Calculated results with some random noise added

Task: estimate the approximate HSE06 result for La on Hf's site next to La on Hf's site in HfZrO4 in Pc (an ordered alloy) (remark: the host may rearrange around La_Hf–La_Hf(0); La_Hf–La_Hf can rearrange into a lower defect).
Answer: binding energy (positive if they attract) (La_Hf(0) + La_Hf(0) → La_Hf–La_Hf(0)) 0.42 eV

Q: What does approximate HSE06 give for a Ti_Hf substitution beside F on the O site in monoclinic HfO2?
A: The binding energy for F_O(+1) + Ti_Hf(-1) → F_O–Ti_Hf(0) is 0.8 eV.

Q: What does approximate HSE06 give for Au on Si's site next to In on Si's site in silicon?
A: The complex binding energy for total charge -1 is 1.25 eV.

Q: What does approximate HSE06 give for the nearest-neighbour pair of the B vacancy and one Be atom in place of a host B atom in zinc-blende BAs?
A: The complex binding energy for total charge -2 is 0.11 eV.

Task: estimate the approximate HSE06 result for one O atom in an interstitial position next to substitutional P on the Ge site in germanium.
Answer: binding energy (positive if they attract) (between neutral defects) 1.06 eV

Q: What does approximate HSE06 give for the Mg_Zr-V_O complex in monoclinic ZrO2?
A: The fixed-charge binding energy for Mg_Zr(-2) + v_O(+2) → Mg_Zr–v_O(0) is 1.27 eV.

Task: estimate the approximate HSE06 result for the B_Si-Cl_C pair in 4H-SiC.
Answer: binding energy (positive if they attract) (Fermi level at the conduction band's bottom) 1.64 eV

Q: What does approximate HSE06 give for a complex of arsenic replacing a nitrogen atom and an extra, interstitial lithium atom in wurtzite GaN in P63mc?
A: The binding energy of the pair in charge state +1 is 0.15 eV.